These calculated values have been blurred a little, so none is exact

Calculations on a Zr–F defect pair (Zr(Al)–F(O)) in alpha-alumina with approximate HSE06 yield a transition level below conduction band (-1/-2) of 0.72 eV. With approximate HSE06, we obtain for a Zr–Sc defect pair (Zr(Hf)–Sc(Hf)) in orthorhombic hafnium oxide [Pca2_1] a binding energy (positive if they attract) (between neutral defects) of 0.75 eV. With approximate HSE06, we obtain for a Sr–C defect pair (Sr(Zr)–C(O)) in m-zirconia a transition level above valence band (-1/-2) of 4.3 eV. With approximate HSE06, we obtain for a Hf–Hf defect pair (Hf(Si)–Hf(Si)) in low quartz (silica) a binding energy (positive if they attract) (Hf_Si(0) + Hf_Si(0) + h⁺ → Hf_Si–Hf_Si(+1)) of 0.47 eV. Calculations on a Mn–Mg defect pair (Mn(Ga)–Mg(Ga)) in hexagonal gallium nitride with approximate HSE06 yield a transition level above valence band (+1/0) of 0.78 eV. With approximate HSE06, we obtain for a Ti–Ga defect pair (Ti(Al)–Ga(Al)) in wurtzite aluminum nitride [P6_3mc] a binding energy (positive if they attract) (Ga_Al(0) + Ti_Al(0) → Ga_Al–Ti_Al(0)) of -0.14 eV. With approximate HSE06, we obtain for the Sb–vacancy pair (V(Si)–Sb(Si)) in silicon-I (remark: the host may rearrange around v_Si(-2)) a binding energy (positive if they attract) (Sb_Si(+1) + v_Si(-2) + e⁻ → Sb_Si–v_Si(-2)) of 1.79 eV. Calculations on a W–N defect pair (W(Hf)–N(O)) in monoclinic HZO [Pc] (an ordered alloy) with approximate HSE06 (remark: a level of N_O–W_Hf may be missing) yield a binding energy (positive if they attract) (between neutral defects) of 2.64 eV.